Crystal; Theory; Remark; Schottky barrier to the conduction band [eV]
monolayer WSi2N4 on Pt(100); ML-r2SCAN+rVV10 with HSE06 band edges; this method failed a lab check; 1.91
In(101)–WSSe monolayer (S side down) interface; ML-r2SCAN+rVV10 with HSE06 band edges; this method failed a lab check; 0.25
Tl(10-10)–MoSSe monolayer (Se side down) interface; ML-r2SCAN+rVV10 with HSE06 band edges; this method failed a lab check; 0.49
monolayer PbI2 on ZrSiS; ML-r2SCAN+rVV10 with HSE06 band edges; this method failed a lab check; 0.59
Td-WTe2–h-BN monolayer interface; ML-r2SCAN+rVV10 with HSE06 band edges; this method failed a lab check; 3.49
Co(10-10)–PbI2 monolayer interface; ML-r2SCAN+rVV10 with HSE06 band edges; this method failed a lab check; -0.10
Sb(0001)–SnO monolayer interface; ML-r2SCAN+rVV10 with HSE06 band edges; this method failed a lab check; 1.86
Pd(111)–HfSe2 monolayer interface; ML-r2SCAN+rVV10 with HSE06 band edges; this method failed a lab check; 0.40
TaC(100)–WSi2N4 monolayer interface; ML-r2SCAN+rVV10 with HSE06 band edges; this method failed a lab check; 0.39
TiN(110)–h-BN monolayer interface; ML-r2SCAN+rVV10 with HSE06 band edges; this method failed a lab check; 1.42
monolayer Bi2Se3 on Ru(10-11); ML-r2SCAN+rVV10 with HSE06 band edges; this method failed a lab check; -0.52
monolayer MoSSe (Se side down) on VSe2; ML-r2SCAN+rVV10 with HSE06 band edges; this method failed a lab check; 1.45